Predictions of a model fitted to DFT for known or invented materials

When BiFe2In [R3m] is calculated with ML-r2SCAN, the reflectance at a wavelength of 550 nm is 54.4 %.
When NbZr3 [Fm-3m] is calculated with ML-r2SCAN, the reflectance at a wavelength of 550 nm is 49.1 %.